Estimates, from a fitted model

# ML-estimated melting point [K]; ML-estimated shear modulus G [GPa]; ML-estimated enthalpy of formation [eV atom⁻¹]
Ba0.15Ca0.85PH5O6 = 800 20.3 -1.9
Zn8Sb3 = 585 27.0 -0.04
Sb2Pd3S2 = 988 19.9 -0.47
CsAuBr4 = 566 4.68 -0.9
AlBaCl5 = 720 9.4 -2.4
Fe3In2Se2 = 982 24.9 -0.23
Ce2ScHg2 = 1173 22.0 -0.43
Ag2HgSnS4 = 1104 14.6 -0.30
SBr4 = 308 4.77 -0.13
Rb3Sb2F9 = 726 10.5 -2.7
Na2TeBr6 [Fm-3m] = 769 6.9 -1.0
RbS2 = 664 6.8 -0.8
Rb3NdF6 [Fm-3m] = 1263 13.5 -3.5
OsI2O = 888 19.6 -0.47
Cs6LaCd3Br9Cl6 = 892 7.5 -1.9
Zn0.67Sr0.33F2 = 1265 27.5 -3.2
La2EuHgGeSe7 = 1333 23.2 -1.5
Al2Co3Ge5 [Ibam] = 1180 73 -0.28
EuHgAsS4 = 977 16.8 -0.9
Ni2Sr3 = 858 10.2 -0.04
KBi2Br7 = 610 5.9 -1.0
Sc5Sn4 = 1701 42.4 -0.76
C2IBr3 = 381 5.3 0.20
GdO = 2836 82 -3.1
LiMgBr3 = 764 13.0 -1.8
Rb2B29 = 2239 148 -0.11
Zr2Ge5 = 1553 79 -0.61
AlEr2 = 1342 32.3 -0.38
NbZn5 [P6/mmm] = 1249 63 -0.17
TiAl2Sn = 1469 65 -0.35
AsSBr = 473 9.3 -0.34
Nd2Cs3Cl9 = 1041 9.0 -2.6